Neural-network predictions (not first-principles results):

According to ML-r2SCAN+rVV10, Pm-3m HoTl(100) on Pm-3m BaZrO3(100) (remark: this method failed a lab check) has a work of separation of 2.32 J/m^2.
At the ML model of a dielectric-dependent hybrid + spin-orbit coupling level, β-AlGaO3/β-Ga2O3 on β-Al0.75In0.25GaO3(001) (remark: this method failed a lab check) shows a conduction band step from β-AlGaO3 to β-Ga2O3 of -0.91 eV.
At the ML-DFT-HSE06 level, Ti2Sc2Na2GeO9 [P-1] shows a predicted energy gap of 3.25 eV.
At the ML-r2SCAN with HSE06's shift level, melt-quenched amorphous (TiO2)0.74(ZrO2)0.26 (remark: a learned potential made the glass; this method failed a lab check) shows a predicted Eg (Tauc) of 4.09 eV.
According to ML-r2SCAN+rVV10, the (110) surface of LiGaSe2 [I-42d] has a surface energy per unit area of 0.56 J/m^2.
According to ML-r2SCAN+rVV10, a (010)-oriented surface of Ti21C2N15 [Pc] has a surface energy per unit area of 2.69 J/m^2.
According to ML-evGW0, AgZn2GaS4 [I-42m] has a predicted energy gap of 3.07 eV.
At the ML-DFT-HSE06 level, BeSi4Te [P3m1] shows a predicted energy gap of 0.86 eV.
According to ML-r2SCAN+rVV10 with HSE06 band edges, TbAs(100) (Fm-3m)/Cu2ZnGeSe4(001) (I-42m) (remark: this method failed a lab check; 4f levels left out) has an n-type Schottky barrier height of 0.19 eV.
According to ML-DFT-r2SCAN, ZrNb2Co [P21/m] has a ħω_p of 3.28 eV.
At the ML-DFT-r2SCAN level, RuSbAsTe2 [Pca21] shows a r2SCAN high-frequency relative permittivity of 22.3.
According to ML-DFT-r2SCAN, V_H^× in NH4TlBr3 [P1] (μ_H at the H-rich limit) has a defect formation enthalpy ΔHf of 1.65 eV.
According to ML-DD-RSH-CAM, Gd_S in GaGd3S6 [P-1] (remark: further charges may be stable) has a (0/-1) thermodynamic transition level above the valence band edge of 2.92 eV.
According to ML-DFT-r2SCAN, RuCrSrBaO6 [F-43m] has an electron effective mass of 1.89 m0.
At the ML-DFT-r2SCAN level, PdPt8 [I4/mmm] shows a ħω_p of 7.30 eV.
At the ML-r2SCAN and r2SCAN+rVV10 level, As2Ce3O11 [P-1] shows an optical dielectric constant of 4.78.
At the ML-DFT-r2SCAN level, crystalline OsTa on amorphous ZrO2 with 4.5 O/nm² between them (remark: a learned potential made the glass) shows an unrelaxed work of separation of 3.64 J/m^2.
According to ML-r2SCAN on a learned potential's paths, scandium vacancy (V_Sc) diffusion in ScRbO2 [Pna2_1] (ion charge: 3, path: the easiest) has a migration barrier of 1.48 eV.
At the ML-r2SCAN+rVV10 level, a (111)-oriented surface of PdRh [Pm-3m] shows a vacuum work function of 5.10 eV.
According to ML-r2SCAN with HSE06 band edges, Li_Mg in Sn3Mg2O8 [C2/m] (growth conditions giving the lowest defect formation energy) (remark: further charges may be stable) has a defect formation energy at mid-gap of 1.20 eV.
At the ML-r2SCAN+rVV10 level, SrSn2As2(0001) (R-3m) on top of NaCl(100) (Fm-3m), lattice match 2 (remark: this method failed a lab check) shows a work of separation of 0.23 J/m^2.
At the ML-r2SCAN+rVV10 level, Cs2SeCl6 [Fm-3m] shows an electron effective mass of 0.66 m0.
At the ML-r2SCAN+rVV10 level, GaMgSbTe [R3m] shows a bulk modulus B0 of 45.8 GPa.
At the ML-DFT-r2SCAN level, LaYP2O8 [P-1] shows a static dielectric constant ε0 of 12.3.